Rough figures, taken from calculations and perturbed at random

approximate HSE06 gives the V_Zn defect and Na on the Zn sublattice side by side in wurtzite ZnO (space group P63mc) (remark: the host may rearrange around Na_Zn–v_Zn(0); a level of Na_Zn may be missing) a binding energy of the 0 complex of 1.37 eV. approximate HSE06 gives the F-on-O substitution and La at a site normally held by Hf side by side in Hf0.5Zr0.5O2 in hafnia's polar orthorhombic form, with Hf and Zr in alternate (001) planes a binding energy (positive if they attract) (F_O(-1) + La_Hf(-1) → F_O–La_Hf(-2)) of 0.33 eV. approximate HSE06 predicts that the C_N-P_Si complex in beta-Si3N4 has a binding energy of the pair in charge state -2 of -0.02 eV. approximate HSE06 gives La on Al's site next to interstitial H in α-Al2O3 (remark: the host may rearrange around La_Al–H_i(+3)) a stabilization energy of the pair in La_Al(+2) + H_i(+1) → La_Al–H_i(+3) of -0.08 eV. approximate HSE06 predicts that a nearest-neighbor pair of S replacing a N atom and Ca on the Ga site in wurtzite GaN has a binding energy (positive if they attract) (between neutral defects) of 3.2 eV. approximate HSE06 predicts that a single Li atom replacing Al as a nearest neighbour of a single Li atom replacing Al in wurtzite AlN (remark: Li_Al–Li_Al can rearrange into a lower defect) has a charge-conserving binding energy for Li_Al(-2) + Li_Al(-1) → Li_Al–Li_Al(-3) of -0.34 eV. approximate HSE06 predicts that one Nb atom in place of a host Sn atom next to a single In atom replacing Sn in rutile SnO2 (space group P42/mnm) has a binding energy (positive if they attract) (between neutral defects) of 2.65 eV. approximate HSE06 gives Ga on the Zn sublattice immediately neighbouring the O monovacancy in crystalline InGaZnO4, with Ga and Zn ordered in rows a binding energy (positive if they attract) (Ga_Zn(+1) + v_O(0) → Ga_Zn–v_O(+1)) of -0.62 eV. approximate HSE06 gives one B atom in place of a host N atom in the first coordination shell of substitutional B on the N site in hexagonal BN a pair binding energy (B_N(0) + B_N(0) → B_N–B_N(0)) of 3.12 eV. approximate HSE06 gives the V_As defect as a nearest neighbour of one Cu atom in place of a host Ga atom in zinc-blende GaAs (remark: v_As can rearrange into a lower defect) a defect-pair binding energy for Cu_Ga(0) + v_As(+1) → Cu_Ga–v_As(+1) of 1.61 eV. approximate HSE06 gives an extra, interstitial H atom paired with a H atom at an interstitial site in monoclinic HfO2 an energy lowering upon pairing, H_i(-1) + H_i(-1) → H_i–H_i(-2) of -0.19 eV. approximate HSE06 predicts that a complex of a vacancy left by a missing Mo atom and N substituting for S at nearest-neighbour separation in 2H-MoS2 (space group P63/mmc) (remark: the host may rearrange around N_S–v_Mo(-2); N_S–v_Mo can rearrange into a lower defect) has a binding energy (positive if they attract) (N_S(-1) + v_Mo(-1) → N_S–v_Mo(-2)) of -0.11 eV. approximate HSE06 predicts that Ga on the In site next to a N atom occupying an O site in bixbyite In2O3 has a fixed-charge binding energy for Ga_In(0) + N_O(+2) → Ga_In–N_O(+2) of 1.05 eV. approximate HSE06 predicts that N on Ge's site next to Si on Ge's site in germanium has a binding energy at E_F = the conduction band's bottom of 0.63 eV. approximate HSE06 predicts that the 1NN complex of the Ge-on-Si substitution with C on the O sublattice in α-quartz SiO2 (remark: C_O–Ge_Si can rearrange into a lower defect) has a charge-neutral pair binding energy of 0.94 eV. approximate HSE06 gives Mg substituting for Zr next to Si substituting for Zr in monoclinic ZrO2 (space group P21/c) (remark: the host may rearrange around Mg_Zr–Si_Zr(0)) a defect-pair binding energy for Mg_Zr(0) + Si_Zr(0) → Mg_Zr–Si_Zr(0) of 1.02 eV. approximate HSE06 predicts that the N_O-V_O complex in β-Ga2O3 (space group C2/m) has a binding energy of the complex formed via N_O(-1) + v_O(+2) → N_O–v_O(+1) of 0.93 eV. approximate HSE06 predicts that one C atom in place of a host Si atom and a single H interstitial on neighbouring sites in Si-I has an association energy for C_Si(0) + H_i(-1) → C_Si–H_i(-1) of 1.12 eV. approximate HSE06 gives La occupying one Ca site adjacent to a single La atom replacing Ca in fluorite CaF2 (remark: the host may rearrange around La_Ca–La_Ca(-2); the host may rearrange around La_Ca(-1)) a binding energy of the complex formed via La_Ca(-1) + La_Ca(-1) → La_Ca–La_Ca(-2) of 0.34 eV. approximate HSE06 predicts that the Mg vacancy beside substitutional Ti on the Mg sublattice in MgO (space group Fm-3m) has an association energy for Ti_Mg(+2) + v_Mg(-2) → Ti_Mg–v_Mg(0) of 1.34 eV. approximate HSE06 predicts that Al on Ti's site next to Y on Ti's site in anatase TiO2 (space group I41/amd) has a binding energy evaluated at mid-gap of -0.25 eV. approximate HSE06 predicts that the S vacancy beside substitutional Na on the Zn sublattice in zinc-blende ZnS has a binding energy at E_F = mid-gap of 1.34 eV. approximate HSE06 predicts that F substituting for O in the first coordination shell of the F_O substitutional defect in HfSiO4 (space group I41/amd) has a binding energy (positive if they attract) (F_O(+1) + F_O(+1) → F_O–F_O(+2)) of -0.74 eV. approximate HSE06 predicts that a vacancy of Ge next to interstitial H in SiGe, ordered as zinc blende (the real alloy is random) (remark: v_Ge–H_i(-2) can rearrange into a lower defect; v_Ge(-1) can rearrange into a lower defect) has a binding energy (positive if they attract) (v_Ge(-1) + H_i(-1) → v_Ge–H_i(-2)) of 2.27 eV. approximate HSE06 gives B on the Be sublattice and the H_i defect side by side in wurtzite BeO (space group P63mc) a charge-conserving binding energy for B_Be(-1) + H_i(-1) → B_Be–H_i(-2) of 0.97 eV. approximate HSE06 gives B on the Si sublattice in the first coordination shell of Be substituting for Si in 4H-SiC a binding energy in the neutral charge state of 1.39 eV. approximate HSE06 gives a H interstitial beside substitutional Ca on the La sublattice in rhombohedral LaAlO3 a complex binding energy with E_F at the valence band's top of 0.54 eV. approximate HSE06 predicts that F in place of one O atom next to a vacancy on the O site in α-SnO (space group P4/nmm) has an energy lowering upon pairing, F_O(+1) + v_O(0) → F_O–v_O(+1) of 0.01 eV. approximate HSE06 predicts that N on the O site paired with Zr on the La site in hexagonal La2O3 (remark: the host may rearrange around N_O–Zr_La(+6); N_O–Zr_La(+6) may not be converged; the host may rearrange around N_O(+5); N_O(+5) may not be converged) has a binding energy (positive if they attract) (N_O(+5) + Zr_La(+1) → N_O–Zr_La(+6)) of 0.72 eV. approximate HSE06 predicts that Al at a site normally held by Ge adjacent to the N_O substitutional defect in rutile GeO2 has a binding energy for Al_Ge(-1) + N_O(0) → Al_Ge–N_O(-1) of -0.51 eV.